Ti4CrC5 (I4/m, tetragonal) by ML-r²SCAN -> bulk modulus 265 GPa
Mg12O11 (P4/mmm, tetragonal), neutral vacant O site (VO), at the O-rich extreme by ML-r²SCAN -> formation energy 6.39 eV
AgRuF6 (Pc, monoclinic) by ML-PBE0 -> predicted band gap 3.41 eV
tetragonal CaWO4(112) covered by hexagonal Ti3Al(10-10) by ML-r²SCAN+rVV10 with HSE06 band edges (remark: this method failed a lab check) -> electron barrier 0.74 eV